Surrogate-model predictions

Crystal	Functional	Interfacial work of separation [J m-2]
fcc Rh(110)/cubic Nb₃Ge(110) interface	ML-predicted r²SCAN+rVV10	5.8